Estimated by a model fitted to DFT

ML-predicted r2SCAN+rVV10 gives the MoB(001) (I4_1/amd)/Ca2AsI(10-14) (R-3m) interface (remark: this method failed a lab check: work of separation) a work of separation of 1.2 J/m².

ML-predicted r2SCAN+rVV10 predicts that the Co2FeAl(110) (Fm-3m)/TiAl3(001) (I4/mmm) interface has a work of separation of 3.8 J/m².

ML-predicted r2SCAN+rVV10 predicts that the Fe(110) (Im-3m)/SnSb2Te4(0001) (R-3m) interface (remark: this method failed a lab check: work of separation) has a work of separation of 1.8 J/m².

ML-predicted r2SCAN+rVV10 predicts that P21/c Co2Al9(001) on P-6m2 WC(10-10) has a work of separation of 4 J/m².

ML-predicted r2SCAN+rVV10 predicts that the Zr5Te6(10-11) (P-3m1)/CoPt(001) (P4/mmm) interface has a work of separation of 2.3 J/m².

ML-predicted r2SCAN+rVV10 gives the La(0001) (P6_3/mmc)/TmMg(110) (Pm-3m) interface a work of separation of 1.9 J/m².

ML-predicted r2SCAN+rVV10 gives Zn(0001) on NiGe(111) (MnP structure) (remark: this method has passed no lab check, and failed one on pairs that react) a work of separation of 1.4 J/m².

ML-predicted r2SCAN+rVV10 predicts that the Ir2P(111) (Fm-3m)/Ca2SiO4(100) (Pnma) interface (remark: this method failed a lab check: work of separation) has a work of separation of 0.8 J/m².

ML-predicted r2SCAN+rVV10 predicts that the As2Te3(001) (C2/m)/SrZn2P2(0001) (P-3m1) interface has a work of separation of 0.5 J/m².

ML-predicted r2SCAN+rVV10 predicts that the TiAl3(112) (I4/mmm)/NbPd3(001) (I4/mmm) interface has a work of separation of 4.1 J/m².

ML-predicted r2SCAN+rVV10 gives the PdCoO2(01-15) (R-3m)/TlBiS2(0001) (R-3m) interface (remark: this method failed a lab check: work of separation) a work of separation of 1 J/m².

ML-predicted r2SCAN+rVV10 predicts that the Nb3Sn(100) (Pm-3n)/Gd2BiO2(001) (I4/mmm) interface has a work of separation of 3 J/m².